Calculated results with some random noise added

Within approximate HSE, the beryllium-germanium pair (Be_Si–Ge_Si) in 4H-SiC is found to have an association energy for Be_Si⁻ + Ge_Si⁰ ⇌ (Be_Si–Ge_Si)⁻ (> 0 is attractive) of -0.12 eV.
Within approximate HSE, the cadmium-zinc pair (Cd_Ga–Zn_Ga) in wurtzite GaN is found to have an association energy for neutral defects (> 0 is attractive) of 0.48 eV.
Within approximate HSE, F on O's site next to Ti on Hf's site in HfZrO4 [Pc] (an ordered alloy) is found to have an association energy for neutral defects (> 0 is attractive) of 1.98 eV.
Within approximate HSE, the fluorine-gallium pair (F_O–Ga_Sn) in rutile SnO2 [P4_2/mnm] is found to have an association energy for neutral defects (> 0 is attractive) of 3.19 eV.
Within approximate HSE, the silicon-vacancy pair (Si_Al–V_O) in θ-Al2O3 (remark: Si_Al–v_O(-4) can rearrange into a lower defect; some electrons of Si_Al–v_O(-4) may be the host's own; Si_Al–v_O(-4) may not be converged) is found to have an association energy for Si_Al⁻ + V_O⁻ + 2 e⁻ ⇌ (Si_Al–V_O)⁴⁻ (> 0 is attractive) of 1.59 eV.
The lanthanum-vacancy pair (La_Zr–V_O) in monoclinic ZrO2 was studied in approximate HSE, where its association energy for La_Zr⁰ + V_O²⁺ ⇌ (La_Zr–V_O)²⁺ (> 0 is attractive) equals 0.44 eV.
The sulfur-copper pair (S_O–Cu_i) in baddeleyite-type HfO2 was studied in approximate HSE (remark: a level of S_O–Cu_i may be missing), where its association energy for S_O⁰ + Cu_i⁻ ⇌ (S_O–Cu_i)⁻ (> 0 is attractive) equals 1.02 eV.
Within approximate HSE, the hydrogen-hydrogen pair (H_i–H_i) in sinoite (Si2N2O) (remark: the host may rearrange around H_i–H_i(-2)) is found to have an association energy for H_i⁻ + H_i⁻ ⇌ (H_i–H_i)²⁻ (> 0 is attractive) of 0.01 eV.
The gallium-antimony pair (Ga_Si–Sb_Si) in diamond cubic Si [Fd-3m] was studied in approximate HSE, where its association energy for neutral defects (> 0 is attractive) equals 1.82 eV.
Within approximate HSE, the gallium-silicon pair (Ga_Ge–Si_Ge) in diamond-cubic Ge [Fd-3m] is found to have an association energy for Ga_Ge⁻ + Si_Ge⁰ ⇌ (Ga_Ge–Si_Ge)⁻ (> 0 is attractive) of -0.36 eV.
Mg on In's site next to a vacancy of O in bixbyite In2O3 [Ia-3] was studied in approximate HSE, where its association energy for Mg_In⁰ + V_O²⁺ ⇌ (Mg_In–V_O)²⁺ (> 0 is attractive) equals 0.76 eV.
O on N's site next to Si on B's site in h-BN [P63/mmc] was studied in approximate HSE (remark: O_N–Si_B(-2) may not be converged), where its association energy for Fermi level at the conduction band minimum (> 0 is attractive) equals 2.1 eV.
The carbon-hydrogen pair (C_N–H_i) in beta-Si3N4 was studied in approximate HSE, where its association energy for neutral defects (> 0 is attractive) equals 4.09 eV.
The nitrogen-copper pair (N_O–Cu_i) in alpha-quartz SiO2 was studied in approximate HSE, where its association energy for N_O⁰ + Cu_i⁺ ⇌ (N_O–Cu_i)⁺ (> 0 is attractive) equals 1.09 eV.
The sodium-vacancy pair (Na_Sr–V_Sr) in tetragonal SrTiO3 [I4/mcm] was studied in approximate HSE (remark: sensitive to the host's soft mode; the perfect host can distort, which the reference lacks; the host may rearrange around Na_Sr–v_Sr(0); the host may rearrange around v_Sr(0)), where its association energy for Na_Sr⁻ + V_Sr⁰ + h⁺ ⇌ (Na_Sr–V_Sr)⁰ (> 0 is attractive) equals 0.57 eV.
The nitrogen-vacancy pair (N_P–V_P) in zinc-blende GaP [F-43m] was studied in approximate HSE (remark: N_P–v_P(-3) can rearrange into a lower defect; N_P–v_P can rearrange into a lower defect; v_P(-3) can rearrange into a lower defect; v_P can rearrange into a lower defect; a lower state of v_P(-3) may be missing), where its association energy for N_P⁰ + V_P³⁻ ⇌ (N_P–V_P)³⁻ (> 0 is attractive) equals 0.57 eV.